Formula & Symmetry & Functional & Result \\
\hline
Cs$_2$Li$_2$TiS$_4$ & P$\bar{1}$, No. 2 & ML-DFT (r2SCAN) & electronic permittivity by r2SCAN 3.7 \\
BrCl & I41/amd & ML-hybrid DFT (HSE06) & electronic permittivity 4.6 \\
Cs$_2$TaVN$_4$ & P2$_1$/m, No. 11 & ML-DFT (r2SCAN) & electronic permittivity by r2SCAN 5.6 \\
La$_3$YSi$_4$O$_{14}$ & P1, No. 1 & ML-DFT (r2SCAN) & electronic permittivity 3.3 \\
AgPbPuO$_5$ & C2/c, No. 15 & ML-HSE06, on the structure from r2SCAN+U & electronic permittivity 5.2 \\
Sr$_3$TiO$_5$ & I$\bar{4}$m2, No. 119 & ML-DFT (r2SCAN) & electronic permittivity by r2SCAN 3.7 \\
Ba$_2$Cd$_8$In$_2$S$_{15}$ & P1, No. 1 & ML-r2SCAN and r2SCAN+rVV10 & electronic permittivity 5.6 \\
Sr$_2$ZnAsP & P2$_1$, No. 4 & ML-hybrid DFT (HSE06) & electronic permittivity 8 \\
BaNi$_4$O$_8$ & R$\bar{3}$m, No. 166 & ML-HSE06, on the structure from r2SCAN+U & electronic permittivity 5.6 \\
inverse spinel nickel aluminate & Imma, No. 74 & ML-HSE06, on the structure from r2SCAN+U & electronic permittivity 3.4 \\
Er(OH)Se & Pnnm & ML-r2SCAN and r2SCAN+rVV10 & electronic permittivity 5.1 \\
BaTiS$_3$ (barium titanium sulfide) & Pna2$_1$, No. 33 & ML-hybrid DFT (HSE06) & electronic permittivity 8 \\
CaGdLuO4 & Pnma & ML-DFT (r2SCAN) & electronic permittivity 4.0 \\
CaZn$_3$(CO$_3$)$_4$ & R32, No. 155 & ML-hybrid DFT (HSE06) & electronic permittivity 2.9 \\
Ca$_4$CdSe$_5$ & R3m, No. 160 & ML-r2SCAN and r2SCAN+rVV10 & electronic permittivity 4.1 \\
Ca2AgSbO6 & P4/m & ML-r2SCAN and HSE06 & electronic permittivity 4.8 \\
Ba$_2$ScLuO$_5$ & Imma, No. 74 & ML-r2SCAN+U and HSE06 & electronic permittivity 3.8 \\
SrTb$_2$Tm$_2$SnSe$_8$ & R$\bar{3}$m, No. 166 & ML-r2SCAN and r2SCAN+rVV10 & electronic permittivity 6.8 \\
SrV(AsO$_4$)$_2$ & C2/m, No. 12 & ML-r2SCAN+U and HSE06 & electronic permittivity 3.5 \\
Gd3YO6 & Ia-3 & ML-DFT (r2SCAN) & electronic permittivity 3.9 \\
Mg4N2Te & Cmcm & ML-DFT (r2SCAN) & electronic permittivity 6.8 \\
La$_2$Si$_2$TeO$_9$ & P$\bar{3}$m1, No. 164 & ML-DFT (r2SCAN) & electronic permittivity 3.9 \\
NaBaAlWO$_6$ & P2$_1$, No. 4 & ML-DFT (r2SCAN) & electronic permittivity by r2SCAN 4.2 \\
Ni$_2$ScSbO$_6$ & R3, No. 146 & ML-DFT (r2SCAN) & electronic permittivity by r2SCAN 4.6 \\